Estimates, from a fitted model

Each compound, then its ML-estimated E_g [electronvolts]
cesium ytterbium mercury selenide (CsYbHgSe₃) | 1.82
Ca2Zn0.6Ni0.4Ge2O7 | 4.26
vanadium nickel sulfide (VNiS₄) | 0.43
CaCu₂SiSe₄ | 2.43
niobium lithium sulfide (NbLiS₃) | 1.14
iron vanadium oxide (Fe₀.₂₇V₁.₇₃O₃) | 0.69
lutetium bismuth gold bromide (Lu₀.₇Bi₀.₃AuBr₆) | 1.82
Cd₄TeS₃ | 1.84